Formula; Symmetry; Case; Method; Remark; Result
cubic LiIrGe2; Fm-3m, no. 225; -; ML-DFT-r2SCAN; -; bulk modulus B 133 GPa
PdGaAuAl; P4mm; -; ML-DFT-r2SCAN; -; plasma energy ħω_p 7.19 eV
monoclinic YSeS(010); P2_1/c, no. 14; from the bulk band edges; ML-DFT-HSE06; -; VBM depth below vacuum 5.14 eV
tetragonal Sr3SiO5(101) deposited on cubic CaF2(110); -; -; ML-r²SCAN+rVV10; this method failed a lab check; interface separation energy 1.13 J/m²
Fd-3m Ti2C(100) on P-3m1 Ge2As2Te5(0001); -; -; ML-r²SCAN+rVV10 with HSE06 band edges; this method failed a lab check; Schottky barrier to the conduction band 0.02 eV
triclinic HgAl6Te4(001); P-1, no. 2; -; ML-r²SCAN+rVV10; -; workfunction 4.33 eV
monoclinic Ag2As2O5F2; C2/c, no. 15; -; ML-r²SCAN and r²SCAN+rVV10; -; high-frequency relative permittivity 3.34
monoclinic Sc5O4(SeO3)2Br3; C2/m, no. 12; -; ML-r²SCAN and HSE06; -; εs 15.5
C28H29NO5; P1; -; ML-DFT-r2SCAN; without LO-TO splitting; highest-frequency Γ mode without LO–TO splitting 3158 cm^-1
Cu2InAlS4; I-42m; Mg on Cu's site; ML-DFT-HSE06; further charges may be stable; (+/0) thermodynamic transition level above the valence band edge 1.70 eV
hexagonal Hf5Ta9Al3Si6Ge3(10-10); P6_3mc, no. 186; -; ML-DFT-r2SCAN; -; workfunction 4.36 eV
tetragonal Ca2SnO4; I4/mmm, no. 139; neutral point defect V_O, O-rich; ML-DFT-r2SCAN; -; E_f 4.29 eV
cubic HoTl(110)/tetragonal AgInS2(101); -; -; ML-r²SCAN+rVV10 with HSE06 band edges; "this method failed a lab check; 4f levels left out"; Schottky barrier to the conduction band -0.08 eV
hexagonal Zr; P6_3/mmc, no. 194; dilute solid solution of phosphorus; ML-DFT-r2SCAN; -; dissolution energy from the elemental solute -1.48 eV
monoclinic Dy2OS2; P2_1/c, no. 14; point defect V_S; ML-DFT-HSE06; "further charges may be stable; 4f levels left out"; (+/0) thermodynamic transition level above the valence band edge 2.79 eV
a-Ga0.78Ta0.22O1.272N0.298; -; -; an ML model of a learned potential; -; ρ 5.30 g/cm3
Mo(110) bonded to baddeleyite-structured ZrO2(111); -; -; ML-r²SCAN+rVV10 with HSE06 band edges; -; Schottky barrier to the conduction band 1.21 eV
a-Mg0.77B0.23O0.569N0.364; -; -; ML-r²SCAN+rVV10; a learned potential made the glass; ρ 2.68 g/cm3
SiGe3 channel with an a-Sc0.5Ti0.5O1.27N0.32 dielectric; -; -; ML-r²SCAN with hybrid band edges; "a learned potential made the glass; this method failed a lab check"; conduction band offset (CBO, Sc0.5Ti0.5O1.27N0.32 minus SiGe3) 0.98 eV
Sc2AuCN3Cl2; Pn-3; -; ML-DFT-r2SCAN; -; predicted bandgap 2.64 eV
cubic Ra2SiO4; P2_13, no. 198; -; ML-DFT-r2SCAN; without LO-TO splitting; highest-frequency Γ mode without LO–TO splitting 926 cm^-1
LaFe2Au2; C2/m; -; ML-r²SCAN, quasi-harmonic to first order; -; mean linear thermal expansion coefficient at 300 K from r2SCAN 13.3 ×10⁻⁶ K⁻¹
hexagonal Na3Ca3AlSb4(21-30); P6_3mc, no. 186; -; ML-r²SCAN+rVV10; -; γ_surf 0.62 J/m²
hexagonal Ru(0001) deposited on cubic MgO(100); -; -; ML-r²SCAN+rVV10; this method failed a lab check; interface separation energy 0.92 J/m²
junction between AlP and AlAs0.875P0.125, coherently strained to (110)-oriented GaP; -; -; ML-HSE06 + spin-orbit coupling; this method failed a lab check; valence band step from AlAs0.875P0.125 to AlP -0.69 eV
rhombohedral CdBi2S4; R-3m, no. 166; -; ML-DFT-HSE06; -; high-frequency relative permittivity 9.9
orthorhombic Sc2HfPd4Si4; Immm, no. 71; -; ML-DFT-r2SCAN; -; formation energy from the elements -0.93 eV atom⁻¹
monoclinic Ti4GaAuC3(10-2); Pm, no. 6; -; ML-DFT-r2SCAN; -; γ_surf 1.75 J/m²
triclinic C14H12ClIN2O4; P-1, no. 2; -; ML-DFT-r2SCAN; -; bulk modulus B 11.7 GPa
Cu2RuO3; Pnna; (113) surface; ML-r²SCAN+rVV10; -; γ_surf 1.24 J/m²
junction between In0.375Ga0.625As0.8125P0.1875 and Al0.1875Ga0.8125P0.875Sb0.125, coherently strained to (001)-oriented GaAs; -; -; ML-HSE06 + spin-orbit coupling; this method failed a lab check; valence band step from Al0.1875Ga0.8125P0.875Sb0.125 to In0.375Ga0.625As0.8125P0.1875 0.22 eV
tetragonal SrPdCuSb2; I-4m2, no. 119; migration of the Sr vacancy, path: the easiest; ML-r²SCAN on a learned potential's paths; -; Em 2.19 eV